{"formula": "orthorhombic Al₅As₃P₂", "sg": "Imm2", "xc": "ML-r2SCAN+rVV10", "estimated band gap [eV]": 1.69}
{"formula": "monoclinic Na₂Rb₂SnBr₆", "sg": "C2/m", "xc": "ML-r2SCAN+rVV10", "formation energy [eV/atom]": -1.58}
{"formula": "RbRhUS3", "sg": "Cmcm", "xc": "ML-HSE06", "estimated band gap [eV]": 0.00}
{"formula": "SrBeSiO4", "sg": "P4122", "xc": "ML-r²SCAN", "formation energy [eV/atom]": -3.06}
{"formula": "orthorhombic Ba₂CuO₃", "sg": "Immm", "xc": "ML-PBEsol+U", "electronic permittivity": 6.83}
{"formula": "tetragonal MgRh₂(112) surface", "sg": "I4₁/amd", "xc": "ML-r²SCAN", "surface energy [J/m2]": 1.84}
{"formula": "boron hafnium oxide glass (Hf/(B+Hf) = 0.44)", "xc": "ML-r2SCAN+rVV10", "remark": "a learned potential made the glass", "Young's modulus [GPa]": 89}
{"formula": "tetragonal AlGaCu₂Pt₁₂", "sg": "P4/mmm", "xc": "ML-r²SCAN", "plasma frequency [eV]": 5.29}
{"formula": "cubic ZrOSe", "sg": "P2₁3", "case": "point defect Se_{O}", "xc": "ML-r2SCAN with HSE06 band edges", "remark": "further charges may be stable", "transition level above valence band (+1/0) [eV]": 0.48}
{"formula": "copper containing dissolved technetium at 900 kelvin", "xc": "ML-r²SCAN", "free energy of segregation to grain boundaries [eV]": -0.29}
{"formula": "RbLiZn8O10", "sg": "P1", "xc": "ML-PBEsol", "estimated band gap [eV]": 0.42}
{"formula": "amorphous Zr38S28Pb18Bi16 oxide", "xc": "ML-r²SCAN", "remark": "a learned potential made the glass", "static dielectric constant": 16.5}
{"formula": "Ba2RuZnB", "sg": "P4/mmm", "xc": "ML-r2SCAN+rVV10", "plasma frequency [eV]": 3.80}
{"formula": "orthorhombic HfZr₁₅N₁₉(221) surface", "sg": "Pmma", "xc": "ML-BEEF-vdW, on RPBE's structures", "adsorption energy of O by BEEF-vdW [eV]": -0.93}
{"formula": "trigonal Rb₄W₂Br₃Cl₉", "sg": "P3̄", "xc": "ML-r²SCAN", "shear modulus [GPa]": 6.2}
{"formula": "P-6m2 GaSe(0001) on Pnma MoO3(100), fit 2", "xc": "ML-r2SCAN+rVV10 with HSE06 band edges", "valence offset (film less substrate) [eV]": 2.99}
{"formula": "W₂C (101) (ζ-Fe2N structure)–TiAl (101) interface", "xc": "ML-r2SCAN+rVV10", "remark": "this method failed a lab check", "work of separation [J/m²]": 4.25}
{"formula": "interface between Zn₃Si and Al₂O₃", "xc": "ML-r²SCAN", "remark": "a learned potential made the glass; this method failed a lab check", "effective work function [eV]": 3.91}
{"formula": "orthorhombic Bi₂In₄O₉", "sg": "Pbam", "case": "point defect Fe_{In}", "xc": "ML-HSE06", "remark": "further charges may be stable", "transition level above valence band (0/-1) [eV]": 2.79}
{"formula": "In (101)/1L α-In₂Se₃ (tetrahedral In down) junction", "xc": "ML-r2SCAN+rVV10", "unrelaxed work of separation [J/m²]": 0.32}
{"formula": "PbF₂ (110) (fluorite structure)–RuAl (110) interface", "xc": "ML-r2SCAN+rVV10", "remark": "this method failed a lab check", "work of separation [J/m²]": 0.78}
{"formula": "monoclinic Sr₅Ac₆O₁₄", "sg": "P2₁/c", "case": "point defect Hf_{Ac}", "xc": "ML-HSE06", "remark": "further charges may be stable", "transition level above valence band (+1/0) [eV]": 4.32}
{"formula": "MgS0.875Te0.125/MgSe0.875Te0.125 on InP(001)", "xc": "ML-HSE06+SOC", "remark": "this method failed a lab check", "hole barrier from the first layer into the second [eV]": -0.22}
{"formula": "PbF₂ (111) (fluorite structure)–Pt (001) interface", "xc": "ML-r2SCAN+rVV10 with HSE06 band edges", "electron barrier [eV]": 3.21}